glassy SiO2-TiO2-MgO (21 mol% TiO2 and 7 mol% MgO, balance SiO2) by ML-r2SCAN (remark: a learned potential made the glass) -> formation energy -2.95 eV/atom
amorphous Si70Al30 oxynitride with 27% N by ML-r2SCAN (remark: a learned potential made the glass) -> formation energy -2.38 eV/atom
amorphous As29Te50Se21 by ML-r2SCAN+D3 (remark: a learned potential made the glass) -> formation energy 0.08 eV/atom
amorphous Sb54Ta46 oxynitride with 12% N by ML-r2SCAN (remark: a learned potential made the glass) -> formation energy -2.13 eV/atom
amorphous As93Y7 oxide by ML-r2SCAN (remark: a learned potential made the glass) -> formation energy -1.90 eV/atom
glassy SiO2-Y2O3-MgO (24.6 mol% MgO and 17 mol% Y2O3, balance SiO2) by ML-r2SCAN (remark: a learned potential made the glass) -> formation energy -3.20 eV/atom
glassy Te44Se35Si15As6 by ML-r2SCAN+D3 (remark: a learned potential made the glass) -> formation energy -0.08 eV/atom
amorphous Ge22Si6S72 by ML-r2SCAN+D3 (remark: a learned potential made the glass) -> formation energy -0.29 eV/atom
glassy La2O3-SiO2-Al2O3-Ta2O5 (30.5 mol% La2O3, 17.2 mol% Al2O3 and 8.6 mol% Ta2O5, balance SiO2) by ML-r2SCAN (remark: a learned potential made the glass) -> formation energy -3.34 eV/atom
glassy Se66Ga18Si16 by ML-r2SCAN+D3 (remark: a learned potential made the glass) -> formation energy -0.44 eV/atom
amorphous La73Al27 oxide by ML-r2SCAN (remark: a learned potential made the glass) -> formation energy -3.42 eV/atom
glassy Y2O3-SiO2-La2O3 (27.9 mol% Y2O3 and 19.1 mol% La2O3, balance SiO2) by ML-r2SCAN (remark: a learned potential made the glass) -> formation energy -3.47 eV/atom
glassy Se53As40Ge7 by ML-r2SCAN+D3 (remark: a learned potential made the glass) -> formation energy -0.04 eV/atom
amorphous Ga5Si4Se60Te31 by ML-r2SCAN+D3 (remark: a learned potential made the glass) -> formation energy -0.04 eV/atom
glassy S66Ge20Si14 by ML-r2SCAN+D3 (remark: a learned potential made the glass) -> formation energy -0.42 eV/atom
amorphous Si69Sc23Ti8 oxynitride with 19% N by ML-r2SCAN (remark: a learned potential made the glass) -> formation energy -2.69 eV/atom
glassy Si0.66Y0.3Al0.04O1.26N0.38 by ML-r2SCAN (remark: a learned potential made the glass) -> formation energy -2.71 eV/atom
glassy Se74Ge13As13 by ML-r2SCAN+D3 (remark: a learned potential made the glass) -> formation energy -0.06 eV/atom
amorphous Al56Si38Ti6 oxynitride with 35% N by ML-r2SCAN (remark: a learned potential made the glass) -> formation energy -2.33 eV/atom
glassy La0.5Si0.39Ti0.11O1.62N0.09 by ML-r2SCAN (remark: a learned potential made the glass) -> formation energy -3.29 eV/atom
glassy Se65Sb26Ge9 by ML-r2SCAN+D3 (remark: a learned potential made the glass) -> formation energy -0.17 eV/atom
amorphous Si65Y26Ti9 oxide by ML-r2SCAN (remark: a learned potential made the glass) -> formation energy -3.16 eV/atom
amorphous Si69Ta18Ti13 oxide by ML-r2SCAN (remark: a learned potential made the glass) -> formation energy -2.94 eV/atom
glassy Se81As15Sb4 by ML-r2SCAN+D3 (remark: a learned potential made the glass) -> formation energy 0.04 eV/atom
amorphous Ta45Si31Y24 oxynitride with 40% N by ML-r2SCAN (remark: a learned potential made the glass) -> formation energy -2.32 eV/atom
glassy Ge59S28Si13 by ML-r2SCAN+D3 (remark: a learned potential made the glass) -> formation energy -0.13 eV/atom
glassy Y0.4Si0.36Sc0.18La0.06O1.39N0.19 by ML-r2SCAN (remark: a learned potential made the glass) -> formation energy -3.23 eV/atom
amorphous Si83Y17 oxynitride with 7% N by ML-r2SCAN (remark: a learned potential made the glass) -> formation energy -2.88 eV/atom
glassy Al2O3-Y2O3-Ga2O3 (37 mol% Y2O3 and 5 mol% Ga2O3, balance Al2O3) by ML-r2SCAN (remark: a learned potential made the glass) -> formation energy -3.33 eV/atom
glassy Si33Ge31Te28Se8 by ML-r2SCAN+D3 (remark: a learned potential made the glass) -> formation energy 0.02 eV/atom
glassy Se77Ge10Sb9W4 by ML-r2SCAN+D3 (remark: a learned potential made the glass) -> formation energy -0.11 eV/atom
glassy Te49Ge41Sb10 by ML-r2SCAN+D3 (remark: a learned potential made the glass) -> formation energy 0.06 eV/atom